Crystal & Space group & Case & Functional & Remark & Result \\
\hline
Mg$_5$Ge$_3$Pt$_2$N$_5$O$_5$ & P4/nmm & - & ML-r2SCAN & - & predicted VBM–CBM gap 0.00 eV \\
La2C2S & Pm-3 & - & ML-r2SCAN & - & shear modulus μ 34.8 GPa \\
crystalline Ti$_3$ZrN$_4$/a-HfO$_2$ gate stack & - & - & ML-r2SCAN & a learned potential made the glass & ideal work of separation with unrelaxed surfaces 1.89 J/m2 \\
TmRhGa & Pnma & neutral $\mathrm{V_{Ga}}$ defect, Ga-rich & ML-r2SCAN & - & E$_{form}$ 2.33 eV \\
monolayer ZrS2 on ZrSiTe & - & - & ML-r²SCAN+rVV10 with HSE06 band edges & this method failed a lab check & E$_c$ − E$_F$ at the interface 0.29 eV \\
CoSi$_2$ (111)/single-layer HfSe$_2$ junction & - & - & ML-r²SCAN+rVV10 with HSE06 band edges & this method failed a lab check & E$_c$ − E$_F$ at the interface 0.29 eV \\
Mn$_2$Nb$_3$Se$_4$(100) surface & P$\bar{1}$ & - & ML-r2SCAN & - & surface energy 0.32 J/m2 \\
FeAl$_6$ (001) (Cmcm) on top of TiSi (001) (Pnma) & - & - & ML-r²SCAN+rVV10 & this method failed a lab check & work per unit area to separate the interface into two free surfaces 2.64 J/m2 \\
TbDyC$_4$ & C2/m & - & ML-r2SCAN & 4f levels left out & predicted VBM–CBM gap 0.00 eV \\
film of CaTi$_2$O$_4$ (001) (Cmcm) on Pr$_2$O$_2$Se (0001) (P$\bar{3}$m1) & - & - & ML-r²SCAN+rVV10 with HSE06 band edges & this method failed a lab check; 4f levels left out & E$_c$ − E$_F$ at the interface 0.51 eV \\
SrThIn$_3$Si$_3$Ni$_4$ & Pmmm & - & ML-r2SCAN & - & formation energy -0.51 eV atom⁻¹ \\
YOF (0001) (R$\bar{3}$m) on TlErS$_2$ (0001) (R$\bar{3}$m) & - & - & ML-r²SCAN+rVV10 with HSE06 band edges & 4f levels left out & band offset VBM(YOF) − VBM(TlErS$_2$) -3.43 eV \\
melt-quenched amorphous Si$_{0.81}$Sc$_{0.19}$O$_{0.95}$N$_{0.64}$ & - & - & ML-HSE06 & a learned potential made the glass & predicted gap with tail states 4.19 eV \\
Pt (111) (Fm$\bar{3}$m) on top of Li$_3$N (10$\bar{1}$0) (P6/mmm) & - & - & ML-r²SCAN+rVV10 & this method failed a lab check & work per unit area to separate the interface into two free surfaces 1.99 J/m2 \\
Rh$_9$Ge$_2$S$_2$ & I$\bar{4}$m2 & - & ML-r2SCAN & - & predicted VBM–CBM gap 0.00 eV \\
a-SiO$_2$/(Mg,Zr)O$_x$/a-HfO$_2$ (Mg:Zr = 50:50 in the interlayer) & - & - & ML-r2SCAN & a learned potential made the glass; this method failed a lab check; the HfO2 is largely crystalline & threshold-voltage change (ΔV$_{TH}$) -0.186 V \\
amorphous In76Ni13Ga11 oxide & - & - & ML-r2SCAN & a learned potential made the glass & static relative permittivity ε$_r$ 15.6 \\
beta-Sb$_2$O$_3$ & - & $\mathrm{S_{O}}$ defect, in the growth that favours it most & ML-r²SCAN with HSE06 band edges & further charges may be stable & E$_{form}$ (E$_F$ at midgap) 0.63 eV \\
monoclinic Rb$_2$KYF$_6$ & - & - & ML-r2SCAN & - & hole eff. mass 25.6 m₀ \\
GaAs (001)–Hf$_2$Si interface & - & - & ML-r²SCAN with HSE06 band edges & this method failed a lab check & E$_c$ − E$_F$ at the interface 0.54 eV \\
Rb2ZrZnSi3Te7O3 & P21/c & - & ML-r2SCAN & - & effective mass of electrons 1.44 m₀ \\
a-Ti$_{0.8}$Si$_{0.2}$O$_{1.2}$/4H-SiC & - & - & ML-r²SCAN with hybrid band edges & a learned potential made the glass; this method failed a lab check & conduction-edge offset (Ti$_{0.8}$Si$_{0.2}$O$_{1.2}$ minus 4H-SiC) -0.05 eV \\
VRuAs & F$\bar{4}$3m & $\mathrm{Te_{As}}$ defect & ML-r²SCAN with HSE06 band edges & further charges may be stable & (+/0) thermodynamic transition level above the valence band edge 1.16 eV \\
TiZrIrAl & F$\bar{4}$3m & - & ML-r2SCAN & - & hole eff. mass 0.97 m₀ \\